## C6H4Cu2N4Pt2 [P21/c, no. 14]
ML-r2SCAN+rVV10 results
CBM effective mass: 1.41 m_e

## Ba5As3F [I4/mcm, no. 140]
ML-r2SCAN+rVV10 results
CBM effective mass: 0.55 m_e

## LiCuRhF5 [P1, no. 1]
ML-r2SCAN meta-GGA results
CBM effective mass: 3.4 m_e

## Tb(SeO4)F·H2O [P21/c, no. 14]
ML-r2SCAN meta-GGA results
CBM effective mass: 0.76 m_e

## NaClO2·3H2O [P-1]
ML-r2SCAN+rVV10 results
CBM effective mass: 2.69 m_e

## Sr3ThZnN4 [Cm, no. 8]
ML-r2SCAN meta-GGA results
CBM effective mass: 0.50 m_e

## Ba3Y2Cr2Ti3O15 [Cmmm, no. 65]
ML-r2SCAN+U results
CBM effective mass: 1.51 m_e

## Cs2Sr2AsP [P4mm]
ML-r2SCAN+rVV10 results
CBM effective mass: 0.30 m_e

## In(TeO3)Br [P21/c, no. 14]
ML-r2SCAN+rVV10 results
CBM effective mass: 1.21 m_e

## C6H12N2O8S3Zn [P21, no. 4]
ML-r2SCAN+rVV10 results
CBM effective mass: 7.6 m_e

## KZnGaF6 [P312, no. 149]
ML-r2SCAN meta-GGA results
CBM effective mass: 0.59 m_e

## TaTi2NbO9 [P1, no. 1]
ML-r2SCAN meta-GGA results
CBM effective mass: 1.63 m_e

## Sc3InF6 [Fm-3m, no. 225]
ML-r2SCAN meta-GGA results
CBM effective mass: 1.45 m_e

## Li4MgN2 [R-3m]
ML-r2SCAN meta-GGA results
CBM effective mass: 0.37 m_e

## RbDy(CO3)2 [C2/c, no. 15]
ML-r2SCAN meta-GGA results
CBM effective mass: 1.17 m_e

## Ca2PtPuO6 [C2/m, no. 12]
ML-r2SCAN meta-GGA results
CBM effective mass: 5.7 m_e

## Cs2KUCl6 [Fm-3m, no. 225]
ML-r2SCAN+U+rVV10 results
CBM effective mass: 0.98 m_e

## FeTeF [Pnnm, no. 58]
ML-r2SCAN+rVV10 results
CBM effective mass: 2.9 m_e

## CsNdMgSe3 [Cmcm, no. 63]
ML-r2SCAN+rVV10 results
CBM effective mass: 0.66 m_e

## Cs2GeP6O18 [I4/m, no. 87]
ML-r2SCAN meta-GGA results
CBM effective mass: 0.71 m_e

## Rb2MoSe4 [Pnma, no. 62]
ML-r2SCAN+rVV10 results
CBM effective mass: 1.05 m_e

## Cs4BiFeO6 [P31m]
ML-r2SCAN+U results
CBM effective mass: 0.84 m_e

## BiMgO(KO4) [P21/c, no. 14]
ML-r2SCAN meta-GGA results
CBM effective mass: 1.05 m_e

## Th2Zr4SbH2Cl9 [P-1, no. 2]
ML-r2SCAN+rVV10 results
CBM effective mass: 3.4 m_e